About these data: all values are estimated by a machine-learned model of the named method and are neither calculated nor measured. Some random noise has been added.

The surrogate HSE06 number for the neutral-interstitial binding energy of a single Al interstitial attached to the In3V complex in Ge is 2.12 eV.
Property: neutral-pair binding energy; system: an empty Te lattice site and the B-on-Te substitution side by side in monolayer MoTe2; surrogate HSE06 value: 0.73 eV.
For Ge containing an extra Ni atom between lattice sites attached to a vacancy with three Al on neighbouring lattice sites, the capture energy (drop in energy on adding one neutral interstitial to the neutral cluster) expected from surrogate HSE06 is 2.6 eV.
The surrogate r2SCAN+rVV10 value of the separation energy per unit area (after relaxation, impurity kept on the side that minimizes the energy) for TiSi(110) (FeB structure) covered first with S at a coverage of 0.85 ML and then with Au(001) (remark: this method has passed no lab check, and failed one on pairs that react) is 0.6 J/m².
For the binding energy for a single La atom replacing Ge as a nearest neighbour of a single vanadium interstitial in SiGe (remark: all defects neutral), the surrogate HSE06 value is 2.5 eV.
If you need the neutral binding energy (referenced to the two isolated neutral defects, positive if pairing is favoured) for InP with one Zr atom in an interstitial position sitting right next to Li at a site normally held by In, surrogate HSE06 gives 2.66 eV.
Surrogate HSE06 puts the defect-pair binding energy (all species neutral, positive for attraction) for the Cl_i defect and interstitial N side by side in θ-Al2O3 at 1.58 eV.
For a substitutional vanadium atom as a nearest neighbour of the Co_i defect in silicon (remark: all defects neutral), surrogate HSE06 gives the defect-pair binding energy as 1.20 eV.
